Estimates for ideal, clean interfaces

At the surrogate r2SCAN+rVV10 level, Ca2Nb2O7(110) (Fd-3m) covered by Fe3Al(100) (Fm-3m) (remark: this method failed a lab check: work of separation) shows an ideal work of separation of 1.2 J/m².
At the surrogate r2SCAN+rVV10 level, LaH2(111) (Fm-3m) covered by CoGe(110) (C2/m) shows an ideal work of separation of 2.2 J/m².
At the surrogate r2SCAN+rVV10 level, Ti(0001) deposited on Pd-ended delafossite-type PdCoO2(0001) (remark: this method has passed no lab check, and failed one on pairs that react) shows an ideal work of separation of 6.6 J/m².
At the surrogate r2SCAN+rVV10 level, Ir(111) (Fm-3m) covered by NbB2(0001) (P6/mmm) shows an ideal work of separation of 6.2 J/m².
At the surrogate r2SCAN+rVV10 level, Zr(10-11) (P63/mmc) covered by Ti3InN(100) (Pm-3m) shows an ideal work of separation of 3.7 J/m².
At the surrogate r2SCAN+rVV10 level, Te(10-10) (P3121) covered by TaC(100) (Fm-3m) (remark: this method failed a lab check: work of separation) shows an ideal work of separation of 1.4 J/m².
At the surrogate r2SCAN+rVV10 level, Ba4Sb2O(101) (I4/mmm) covered by Si(110) (Fd-3m) shows an ideal work of separation of 1.4 J/m².
According to surrogate r2SCAN+rVV10, NbRh3(100) (Pm-3m) covered by PtSi(011) (Pnma) has an ideal work of separation of 3.9 J/m².
According to surrogate r2SCAN+rVV10, LiGa(110) (Fd-3m) covered by Cr(110) (Im-3m) has an ideal work of separation of 3 J/m².
According to surrogate r2SCAN+rVV10, Pm-3m Ti3InN(111) on P63/mmc Zr2InN(0001) has an ideal work of separation of 4.3 J/m².
According to surrogate r2SCAN+rVV10, Mo2GaC(0001) (P63/mmc) covered by CoPt(101) (P4/mmm) has an ideal work of separation of 5 J/m².
At the surrogate r2SCAN+rVV10 level, Pnnm NiSb2(101) on Pa-3 ZnSe2(100) (remark: this method failed a lab check: work of separation) shows an ideal work of separation of 0.7 J/m².
According to surrogate r2SCAN+rVV10, CaTe(100) (Fm-3m) covered by TaN(100) (Fm-3m) (remark: this method failed a lab check: work of separation) has an ideal work of separation of 0.8 J/m².
At the surrogate r2SCAN+rVV10 level, Fm-3m Co2FeAl(110) on Fm-3m CaO(100) (remark: this method failed a lab check: work of separation) shows an ideal work of separation of 0.8 J/m².
At the surrogate r2SCAN+rVV10 level, AgScSe2(0001) (P-3m1) covered by Y3TaO7(110) (C2221) shows an ideal work of separation of 1 J/m².
At the surrogate r2SCAN+rVV10 level, La2Si2O7(011) (P21/c) covered by BiOCl(001) (P4/nmm) shows an ideal work of separation of 0.3 J/m².
According to surrogate r2SCAN+rVV10, SrGeTeO6(0001) (P312) covered by TeO3(0001) (R-3c) has an ideal work of separation of 1.7 J/m².
At the surrogate r2SCAN+rVV10 level, Tm(0001) (P63/mmc) covered by Mo2C(101) (Pbcn) shows an ideal work of separation of 4.1 J/m².
According to surrogate r2SCAN+rVV10, Fm-3m InTe(100) on P4/nmm LaCuOS(001) (remark: this method failed a lab check: work of separation) has an ideal work of separation of 1 J/m².
According to surrogate r2SCAN+rVV10, NaErS2(0001) (R-3m) covered by ZnS(0001)A (P63mc) has an ideal work of separation of 0.4 J/m².
At the surrogate r2SCAN+rVV10 level, MgO(100) (Fm-3m) covered by PdAs2(100) (Pa-3) (remark: this method failed a lab check: work of separation) shows an ideal work of separation of 0.6 J/m².
According to surrogate r2SCAN+rVV10, AlInP2(100) (P-4m2) [zincblende (110)] covered by Pd4Se(001) (P-421c) (remark: this method failed a lab check: work of separation) has an ideal work of separation of 2.9 J/m².
According to surrogate r2SCAN+rVV10, I41/amd WB(001) on P4mm BaTiO3(100) (remark: this method failed a lab check: work of separation) has an ideal work of separation of 1.7 J/m².
At the surrogate r2SCAN+rVV10 level, RuSb2(110) (Pnnm) covered by ZrSe2(0001) (P-3m1) shows an ideal work of separation of 0.4 J/m².